Within ML-r²SCAN shifted to the HSE06 gap, CoGaGeO5 (space group C2) is found to have a η_max of an ideal 0.5 μm thick solar cell (direct transitions only) of 2.9 %.